Estimates, from a fitted model

# ML-estimated polycrystalline bulk modulus [GPa]
Bi0.66Sb1.34Te3 | 38
CaPb2 [P6_3/mmc] | 37
Cr1.1Pt4.9 | 250
Sr0.75Ba0.25S | 52
Nb7.9Fe5.1 | 210
Mg4Si2H2O9 | 100
Mn3CoN | 150
LiSc0.98Nb0.02SiO4 | 130
SmBiO3 | 80
PrMnS3 | 74
nickel metasilicate (NiSiO3) [R-3c] | 170
InNiO2 | 160
LaBH6 [R-3m] | 47
diyttrium triselenide (Y2Se3) | 55
IrSi2 | 200
Sr3Y2MoO9 | 130
SrAs | 46
BaFe4Ge12 | 100
Te2Se3O11 | 32
Li6MgTiSi7O20 | 80
Na(CrSb3)4 | 62
Ag3NaRh2O6 | 110
Ti0.7V0.3 | 110
RhAlO3 | 240
RbSmTe4 | 29
HoPO | 120
Ta2Ti4O | 180
Rb3MgB2H11 | 18
CsTl0.891Rb0.009Cl3 | 18
Pt2Mo3N | 380
YCu2Si [P6_222] | 100
CsEuGeO3 | 51